Surrogate-model predictions

At the ML-predicted r²SCAN+rVV10 level, I4/mmm WSi2(001) on Im-3m Fe(110) shows an ideal work of separation of 4.2 J/m2.
At the ML-predicted r²SCAN+rVV10 level, the cubic RuAl(110)/cubic IrAs3(100) interface (remark: this method failed a lab check: work of separation) shows an ideal work of separation of 2.4 J/m2.